Surrogate-model predictions

ML-estimated r²SCAN+rVV10 run on fluorite-type PrH2 (110) on an antifluorite K2Te (111) substrate (remark: this method failed a lab check: work of separation) finished: work of separation = 0.39 J/m²
ML-estimated r²SCAN+rVV10 run on Fm-3m LiBr(100) on P6/mmm Li3N(11-20) finished: work of separation = 0.76 J/m²
ML-estimated r²SCAN+rVV10 run on orthorhombic PdGe (111) on a CrB-type NiB (010) substrate finished: work of separation = 2.31 J/m²
ML-estimated r²SCAN+rVV10 run on Fd-3m SrPd2(100) on P63/mmc ScAl3C3(0001) (remark: this method failed a lab check: work of separation) finished: work of separation = 2.68 J/m²
ML-estimated r²SCAN+rVV10 run on Fm-3m TiN(100) on P63/mmc Ti2GaN(0001) finished: work of separation = 3.11 J/m²
ML-estimated r²SCAN+rVV10 run on CeO2 (111) covered by Rh (111) (remark: this method failed a lab check: a work of adhesion's change between two substrates) finished: work of separation = 1.68 J/m²
ML-estimated r²SCAN+rVV10 run on Fd-3m HfMo2(110) on R3c Ag3AsSe3(11-20) (remark: this method failed a lab check: work of separation) finished: work of separation = 3.01 J/m²
ML-estimated r²SCAN+rVV10 run on cubic V3Si (100) on a cubic Co2MnSi (110) substrate finished: work of separation = 4.13 J/m²
ML-estimated r²SCAN+rVV10 run on rock-salt InTe (100) on a cubic SnTe (110) substrate (remark: this method failed a lab check: work of separation) finished: work of separation = 0.53 J/m²
ML-estimated r²SCAN+rVV10 run on hexagonal Cr2AlC (10-10) on a cubic ErSb (100) substrate finished: work of separation = 1.33 J/m²
ML-estimated r²SCAN+rVV10 run on hexagonal WC (10-10) on an orthorhombic CoB (210) substrate finished: work of separation = 4.18 J/m²
ML-estimated r²SCAN+rVV10 run on hexagonal YGa2 (10-11) on a tetragonal Hf3Te2 (001) substrate finished: work of separation = 0.65 J/m²
ML-estimated r²SCAN+rVV10 run on bcc Cr (111) on an orthorhombic V6Si5 (110) substrate finished: work of separation = 4.11 J/m²
ML-estimated r²SCAN+rVV10 run on tetragonal CuAu (110) on a tetragonal HfO2 (101) substrate (remark: this method failed a lab check: work of separation) finished: work of separation = 1.01 J/m²
ML-estimated r²SCAN+rVV10 run on tetragonal TaO2 (101) on an orthorhombic RuP2 (001) substrate (remark: this method failed a lab check: work of separation) finished: work of separation = 2.34 J/m²
ML-estimated r²SCAN+rVV10 run on bcc K (100) on an orthorhombic K2Se3 (010) substrate (remark: this method failed a lab check: work of separation) finished: work of separation = 1.36 J/m²
ML-estimated r²SCAN+rVV10 run on Pbcn V2C(111) on Pbam Ca2SnO4(111) (remark: this method failed a lab check: work of separation) finished: work of separation = 2.72 J/m²
ML-estimated r²SCAN+rVV10 run on fcc Cu (100) on a tetragonal CuAu (101) substrate finished: work of separation = 3.21 J/m²
ML-estimated r²SCAN+rVV10 run on hexagonal Zr (10-10) on a hexagonal YCu5 (10-10) substrate finished: work of separation = 3.57 J/m²
ML-estimated r²SCAN+rVV10 run on rhombohedral TlBiS2 (10-11) on a wurtz-stannite Cu2MgSiS4 (110) substrate finished: work of separation = 0.47 J/m²
ML-estimated r²SCAN+rVV10 run on rhombohedral NaLuS2 (10-14) on an orthorhombic Sb2Se3 (100) substrate finished: work of separation = 0.34 J/m²
ML-estimated r²SCAN+rVV10 run on B2 ErMg (111) on a tetragonal Ir3Si (101) substrate finished: work of separation = 4.38 J/m²
ML-estimated r²SCAN+rVV10 run on VN (110) covered by Ca (001) (remark: this method has passed no lab check, and failed one on pairs that react) finished: work of separation = 2.62 J/m²
ML-estimated r²SCAN+rVV10 run on I-4 Ni3P(100) on I4/mcm SrS2(001) (remark: this method failed a lab check: work of separation) finished: work of separation = 2.48 J/m²
ML-estimated r²SCAN+rVV10 run on bcc W (110) on a cubic AgSbF6 (110) substrate (remark: this method failed a lab check: work of separation) finished: work of separation = 2.82 J/m²
ML-estimated r²SCAN+rVV10 run on hexagonal Hf3Al3C5 (0001) on a trigonal SrMg2Bi2 (0001) substrate (remark: this method failed a lab check: work of separation) finished: work of separation = 1.43 J/m²
ML-estimated r²SCAN+rVV10 run on hexagonal LaSeF (10-12) on a chalcopyrite MgGeAs2 (110) substrate finished: work of separation = 0.87 J/m²
ML-estimated r²SCAN+rVV10 run on Pnma Sb2S3(100) on Pnma LaRhO3(001) finished: work of separation = 1 J/m²
ML-estimated r²SCAN+rVV10 run on fcc Al (100) on a tetragonal LaOF (101) substrate (remark: this method failed a lab check: work of separation) finished: work of separation = 0.82 J/m²
ML-estimated r²SCAN+rVV10 run on Pm-3m Ni3Si(110) on Pm-3m NbIr3(110) finished: work of separation = 5.58 J/m²
ML-estimated r²SCAN+rVV10 run on Chevrel-phase Mo3Te4 (10-11) on an orthorhombic Si2N2O (110) substrate (remark: this method failed a lab check: work of separation) finished: work of separation = 1.06 J/m²
ML-estimated r²SCAN+rVV10 run on Fe(110) on SnO(001) (litharge structure) (remark: this method failed a lab check: a work of adhesion's change between two substrates) finished: work of separation = 1.81 J/m²